According to an ML model of a dielectric-dependent hybrid with spin–orbit coupling, the β-AlIn<sub>x</sub>Ga<sub>1−x</sub>O<sub>3</sub> (x = 0.25)–β-(In<sub>x</sub>Ga<sub>1−x</sub>)<sub>2</sub>O<sub>3</sub> (x = 0.125) heterointerface, (010) orientation, at the in-plane lattice constant of β-AlGaO<sub>3</sub> (remark: this method failed a lab check) has a conduction band offset E<sub>c</sub>(β-In<sub>0.25</sub>Ga<sub>1.75</sub>O<sub>3</sub>) − E<sub>c</sub>(β-AlIn<sub>0.25</sub>Ga<sub>0.75</sub>O<sub>3</sub>) of -0.90 eV. According to an ML model of a dielectric-dependent hybrid with spin–orbit coupling, the β-Al<sub>1.5</sub>In<sub>0.25</sub>Ga<sub>0.25</sub>O<sub>3</sub>–β-Al<sub>0.25</sub>In<sub>0.25</sub>Ga<sub>1.5</sub>O<sub>3</sub> heterointerface, (010) orientation, at the in-plane lattice constant of β-Al<sub>1.5</sub>In<sub>0.5</sub>O<sub>3</sub> (remark: this method failed a lab check) has a conduction band offset E<sub>c</sub>(β-Al<sub>0.25</sub>In<sub>0.25</sub>Ga<sub>1.5</sub>O<sub>3</sub>) − E<sub>c</sub>(β-Al<sub>1.5</sub>In<sub>0.25</sub>Ga<sub>0.25</sub>O<sub>3</sub>) of -0.98 eV. At the ML model of a dielectric-dependent hybrid with spin–orbit coupling level, the β-Al<sub>0.25</sub>In<sub>0.25</sub>Ga<sub>1.5</sub>O<sub>3</sub>–β-Al<sub>0.75</sub>In<sub>0.5</sub>Ga<sub>0.75</sub>O<sub>3</sub> heterointerface, (001) orientation, at the in-plane lattice constant of β-Al<sub>0.25</sub>Ga<sub>1.75</sub>O<sub>3</sub> (remark: this method failed a lab check) shows a conduction band offset E<sub>c</sub>(β-Al<sub>0.75</sub>In<sub>0.5</sub>Ga<sub>0.75</sub>O<sub>3</sub>) − E<sub>c</sub>(β-Al<sub>0.25</sub>In<sub>0.25</sub>Ga<sub>1.5</sub>O<sub>3</sub>) of 0.02 eV. At the ML model of a dielectric-dependent hybrid with spin–orbit coupling level, the BaHf<sub>x</sub>Ti<sub>1−x</sub>O<sub>3</sub> (x = 0.75)–KNbO<sub>3</sub> heterointerface, (001) orientation, at the in-plane lattice constant of SrZr<sub>0.25</sub>Sn<sub>0.75</sub>O<sub>3</sub> (remark: this method failed a lab check) shows a conduction band offset E<sub>c</sub>(KNbO<sub>3</sub>) − E<sub>c</sub>(BaHf<sub>0.75</sub>Ti<sub>0.25</sub>O<sub>3</sub>) of -1.35 eV. At the ML model of a dielectric-dependent hybrid with spin–orbit coupling level, the Sr<sub>x</sub>Ca<sub>1−x</sub>SnO<sub>3</sub> (x = 0.5)–AgTa<sub>x</sub>Nb<sub>1−x</sub>O<sub>3</sub> (x = 0.25) heterointerface, (001) orientation, at the in-plane lattice constant of SrTiO<sub>3</sub> (remark: this method failed a lab check) shows a conduction band offset E<sub>c</sub>(AgTa<sub>0.25</sub>Nb<sub>0.75</sub>O<sub>3</sub>) − E<sub>c</sub>(Sr<sub>0.5</sub>Ca<sub>0.5</sub>SnO<sub>3</sub>) of -1.16 eV. According to an ML model of a dielectric-dependent hybrid with spin–orbit coupling, the NaSbO<sub>3</sub>–La<sub>0.5</sub>Y<sub>0.5</sub>Ga<sub>0.25</sub>Sc<sub>0.75</sub>O<sub>3</sub> heterointerface, (001) orientation, at the in-plane lattice constant of SrHfO<sub>3</sub> (remark: this method failed a lab check) has a conduction band offset E<sub>c</sub>(La<sub>0.5</sub>Y<sub>0.5</sub>Ga<sub>0.25</sub>Sc<sub>0.75</sub>O<sub>3</sub>) − E<sub>c</sub>(NaSbO<sub>3</sub>) of 3.95 eV. At the ML model of a dielectric-dependent hybrid with spin–orbit coupling level, the β-Al<sub>1.5</sub>In<sub>0.25</sub>Ga<sub>0.25</sub>O<sub>3</sub>–β-Al<sub>x</sub>In<sub>1−x</sub>GaO<sub>3</sub> (x = 0.75) heterointerface, (010) orientation, at the in-plane lattice constant of β-AlIn<sub>0.5</sub>Ga<sub>0.5</sub>O<sub>3</sub> (remark: this method failed a lab check) shows a conduction band offset E<sub>c</sub>(β-Al<sub>0.75</sub>In<sub>0.25</sub>GaO<sub>3</sub>) − E<sub>c</sub>(β-Al<sub>1.5</sub>In<sub>0.25</sub>Ga<sub>0.25</sub>O<sub>3</sub>) of -0.43 eV. At the ML model of a dielectric-dependent hybrid with spin–orbit coupling level, β-AlGaO3/β-Al0.5In0.5GaO3 on β-In0.25Ga1.75O3(001) (remark: this method failed a lab check) shows a conduction band offset E<sub>c</sub>(β-Al<sub>0.5</sub>In<sub>0.5</sub>GaO<sub>3</sub>) − E<sub>c</sub>(β-AlGaO<sub>3</sub>) of -0.79 eV. According to an ML model of a dielectric-dependent hybrid with spin–orbit coupling, the PbTiO<sub>3</sub>–LaAlO<sub>3</sub> heterointerface, (001) orientation, at the in-plane lattice constant of NdScO<sub>3</sub> (remark: this method failed a lab check) has a conduction band offset E<sub>c</sub>(LaAlO<sub>3</sub>) − E<sub>c</sub>(PbTiO<sub>3</sub>) of 1.86 eV. At the ML model of a dielectric-dependent hybrid with spin–orbit coupling level, the SrHfO<sub>3</sub>–Ba<sub>x</sub>Sr<sub>1−x</sub>GeO<sub>3</sub> (x = 0.5) heterointerface, (001) orientation, at the in-plane lattice constant of SrTiO<sub>3</sub> (remark: this method failed a lab check) shows a conduction band offset E<sub>c</sub>(Ba<sub>0.5</sub>Sr<sub>0.5</sub>GeO<sub>3</sub>) − E<sub>c</sub>(SrHfO<sub>3</sub>) of -4.01 eV. According to an ML model of a dielectric-dependent hybrid with spin–orbit coupling, the BaTi<sub>x</sub>Ge<sub>1−x</sub>O<sub>3</sub> (x = 0.5)–LaScO<sub>3</sub> heterointerface, (001) orientation, at the in-plane lattice constant of Sr<sub>0.5</sub>Ca<sub>0.5</sub>Zr<sub>0.75</sub>Ti<sub>0.25</sub>O<sub>3</sub> (remark: this method failed a lab check) has a conduction band offset E<sub>c</sub>(LaScO<sub>3</sub>) − E<sub>c</sub>(BaTi<sub>0.5</sub>Ge<sub>0.5</sub>O<sub>3</sub>) of 1.98 eV. According to an ML model of a dielectric-dependent hybrid with spin–orbit coupling, the AgTaO<sub>3</sub>–Ba<sub>x</sub>Ca<sub>1−x</sub>HfO<sub>3</sub> (x = 0.5) heterointerface, (001) orientation, at the in-plane lattice constant of Ba<sub>0.5</sub>Sr<sub>0.5</sub>HfO<sub>3</sub> (remark: this method failed a lab check) has a conduction band offset E<sub>c</sub>(Ba<sub>0.5</sub>Ca<sub>0.5</sub>HfO<sub>3</sub>) − E<sub>c</sub>(AgTaO<sub>3</sub>) of 1.95 eV. At the ML model of a dielectric-dependent hybrid with spin–orbit coupling level, the NaTaO<sub>3</sub>–LaAl<sub>x</sub>Y<sub>1−x</sub>O<sub>3</sub> (x = 0.5) heterointerface, (001) orientation, at the in-plane lattice constant of YAl<sub>0.5</sub>Lu<sub>0.5</sub>O<sub>3</sub> (remark: this method failed a lab check) shows a conduction band offset E<sub>c</sub>(LaAl<sub>0.5</sub>Y<sub>0.5</sub>O<sub>3</sub>) − E<sub>c</sub>(NaTaO<sub>3</sub>) of 2.67 eV. According to an ML model of a dielectric-dependent hybrid with spin–orbit coupling, the La<sub>x</sub>Y<sub>1−x</sub>LuO<sub>3</sub> (x = 0.5)–PbTiO<sub>3</sub> heterointerface, (001) orientation, at the in-plane lattice constant of BaSnO<sub>3</sub> (remark: this method failed a lab check) has a conduction band offset E<sub>c</sub>(PbTiO<sub>3</sub>) − E<sub>c</sub>(La<sub>0.5</sub>Y<sub>0.5</sub>LuO<sub>3</sub>) of -3.42 eV. At the ML model of a dielectric-dependent hybrid with spin–orbit coupling level, β-Al0.25In0.25Ga1.5O3/β-Al0.75Ga1.25O3 on β-In0.5Ga1.5O3(−201) (remark: this method failed a lab check) shows a conduction band offset E<sub>c</sub>(β-Al<sub>0.75</sub>Ga<sub>1.25</sub>O<sub>3</sub>) − E<sub>c</sub>(β-Al<sub>0.25</sub>In<sub>0.25</sub>Ga<sub>1.5</sub>O<sub>3</sub>) of 0.37 eV. According to an ML model of a dielectric-dependent hybrid with spin–orbit coupling, the PbTiO<sub>3</sub>–KNbO<sub>3</sub> heterointerface, (001) orientation, at the in-plane lattice constant of PbZr<sub>0.75</sub>Sn<sub>0.25</sub>O<sub>3</sub> (remark: this method failed a lab check) has a conduction band offset E<sub>c</sub>(KNbO<sub>3</sub>) − E<sub>c</sub>(PbTiO<sub>3</sub>) of -0.38 eV.